Estimates, from a fitted model

Columns: ML-estimated thermal conductivity λ [W/(cm K)]; ML-estimated Debye temperature [kelvin]; ML-estimated hardness [GPa]; ML-estimated volume modulus [GPa]; ML-estimated enthalpy of formation [eV/atom]
In2SrSe4 | 0.011 196 1.62 33 -1.14
Ca2.95B0.05MoO6 | 0.027 486 6.1 120 -2.94
Pb3Ir | 0.075 136 1.69 72 -0.04
SnBeP2 | 0.19 441 8.1 80 -0.28
Sm2Ag4O5 | 0.014 249 3.69 100 -1.80
HfC0.235S0.705 | 0.24 368 8.4 180 -1.60
Be0.3Zn0.7Se | 0.053 307 2.32 72 -0.90
Hf0.828Zr0.092Se | 0.024 299 4.95 120 -1.34
Zn6Be2LuKTe10 | 0.014 198 2.04 38 -0.70
CdHOF | 0.029 301 2.20 63 -1.67
Cd0.03Zn0.97Te | 0.075 223 1.14 50 -0.60
Zn0.6Mg0.4Se | 0.039 260 1.52 57 -1.11
CsErTe2 | 0.012 162 1.27 30 -1.57
LiFe0.1Ga0.9O2 | 0.08 527 5.1 100 -2.27
Na2HfTeO6 | 0.035 527 7.3 140 -2.33
La3O4Br | 0.036 310 3.78 77 -3.64
InCl3 | 0.017 166 0.68 13 -1.40
DyCe2K3O7 | 0.026 369 5.1 80 -3.09
K3SiF7 | 0.012 313 1.50 32 -3.33
Tl2La | 0.10 158 1.18 51 -0.47
Y2Mn12As7 | 0.031 338 5.0 80 -0.50
Au2S3 | 0.031 165 1.43 30 0.00
PdSnSe2 | 0.019 197 2.25 57 -0.45
AgBiCu2Te4 | 0.020 154 1.25 44 -0.14